Estimated by a model fitted to DFT

The Ga(Ge)-P(Ge) complex in zinc-blende GeSi (an ordered alloy) was studied in ML-HSE06 hybrid DFT, where its association energy (energy cost of separating the pair) for (Ga(Ge)-P(Ge))⁰ from Ga(Ge)⁻ + P(Ge)⁺ equals 0.35 eV. The Y(In)-Zn(In) complex in zinc-blende indium phosphide (F-43m) was studied in estimated HSE06 hybrid DFT, where its association energy (energy cost of separating the pair) for (Y(In)-Zn(In))⁻ from Y(In)⁰ + Zn(In)⁻ equals 0.02 eV. Sc on Hf's site next to Si on Hf's site in monoclinic HfO2 (P21/c) was studied in ML-predicted HSE06 hybrid DFT, where its association energy (energy cost of separating the pair) for (Sc(Hf)-Si(Hf))²⁻ from Sc(Hf)⁻ + Si(Hf)⁻ equals 0.07 eV. Within surrogate HSE06 hybrid DFT, the Te(O)-Zn(Sc) complex in cubic scandium oxide (Ia-3) is found to have an association energy (energy cost of separating the pair) for (Te(O)-Zn(Sc))³⁺ from Te(O)⁴⁺ + Zn(Sc)⁻ of 3.06 eV. The B(Si)-Cl(Si) complex in 4H-silicon carbide was studied in surrogate HSE06 hybrid DFT, where its association energy (energy cost of separating the pair) for (B(Si)-Cl(Si))⁰ from B(Si)⁻ + Cl(Si)⁺ equals 0.88 eV. The Be(Mo)-K(Mo) complex in 2H-molybdenum disulfide was studied in ML-estimated HSE06 hybrid DFT, where its association energy (energy cost of separating the pair) for E_F = E_v + E_g/2 equals 1.75 eV. The Te(Si)-Cu(i) complex in silicon-I was studied in ML-HSE06 hybrid DFT, where its association energy (energy cost of separating the pair) for (Te(Si)-Cu(i))²⁺ from Te(Si)⁺ + Cu(i)⁺ equals -0.11 eV. The As(O)-Si(Zr) complex in monoclinic zirconia (P21/c) was studied in ML-estimated HSE06 hybrid DFT, where its association energy (energy cost of separating the pair) for (As(O)-Si(Zr))⁻ from As(O)⁻ + Si(Zr)⁰ equals 1.57 eV. Within ML-estimated HSE06 hybrid DFT, the Sn(Al)-V(N) complex in wurtzite aluminum nitride (P63mc) is found to have an association energy (energy cost of separating the pair) for n-type limit, E_F = E_c of 2.97 eV. Within ML-HSE06 hybrid DFT, the B(Al)-Fe(Al) complex in sapphire (alumina) is found to have an association energy (energy cost of separating the pair) for p-type limit, E_F = E_v of -0.38 eV. Within surrogate HSE06 hybrid DFT, As on O's site next to Re on Sn's site in α-SnO (P4/nmm) is found to have an association energy (energy cost of separating the pair) for neutral defects of 1.32 eV. Within ML-estimated HSE06 hybrid DFT, Al on Ga's site next to interstitial Cl in zinc-blende GaP (F-43m) is found to have an association energy (energy cost of separating the pair) for (Al(Ga)-Cl(i))⁺ from Al(Ga)⁰ + Cl(i)⁺ of 0.3 eV. Within surrogate HSE06 hybrid DFT, P on Ga's site next to a vacancy of Ga in wurtzite GaN (P63mc) is found to have an association energy (energy cost of separating the pair) for p-type limit, E_F = E_v of 0.14 eV. In on Zn's site next to Li on Zn's site in ZnTe (F-43m) was studied in surrogate HSE06 hybrid DFT, where its association energy (energy cost of separating the pair) for (In(Zn)-Li(Zn))⁰ from In(Zn)⁺ + Li(Zn)⁻ equals 0.36 eV. Within ML-HSE06 hybrid DFT, Sr on Ga's site next to interstitial K in β-Ga2O3 (C2/m) is found to have an association energy (energy cost of separating the pair) for (Sr(Ga)-K(i))⁰ from Sr(Ga)⁻ + K(i)⁺ of 0.6 eV. Within ML-predicted HSE06 hybrid DFT, a complex of Ti replacing W and vanadium in an interstitial position in 2H-tungsten disulfide (P63/mmc) is found to have an association energy (energy cost of separating the pair) for (Ti(W)-vanadium(i))⁺ from Ti(W)⁻ + vanadium(i)²⁺ of 1.58 eV.